compound  method  remark  result
ZrTaP amorphous alloy (atomic ratio Zr:Ta:P = 52:41:7)  ML-r²SCAN  a learned potential made the glass  formation energy -0.04 eV per atom
a-Si–La–O (20.8 at.% Si, 15.1 at.% La and 64.2 at.% O)  an ML model of a learned potential  -  ρ_mass 4.16 g/cm³